Estimates, from a fitted model

Table. ML-estimated refraction index.
PdTl2Cl6, 2.21
SrTeO5H2, 1.72
Si0.2Sb0.8 (Pnnm), 4.48
LaFe0.5Ni0.5O3, 2.62
strontium nitride, 2.64
platinum(IV) bromide, 2.57
Sm7LuO12, 2.02
K2Si2O, 2.47
Co2H8W3Br6N6, 2.15
Zn0.986Te0.755Sb0.2512V0.0078, 3.07
In2Ca2S5, 2.36
Sb2H8PdBr4, 2.04
Na2CF6, 1.26
Mg2Tb2Fe4O11, 2.24
BaY2S4, 2.36
Bi8HgZn3S16, 3.36
Cu2CaB2O6 (C2/m), 1.80
WS1.94Li0.06, 3.55
MgAlSiO4(OH), 1.66
K4SiF8, 1.35
rubidium hexafluorostannate (Fm-3m), 1.41
CrNaCsO4, 1.75
WTiBaO6 (P312), 2.10
BaSiTe3, 2.84